ML estimates for materials that may not exist (not simulated directly)

ML-r²SCAN run on Sc2In(SeH)Se4 in Cmc21 finished: hole mass parallel to the c-axis = 1.27 m₀
ML-r²SCAN run on Ti3Mn3Nb4Ni2 in P4/mmm finished: logarithmic volume derivative of the magnetic moment = 5.80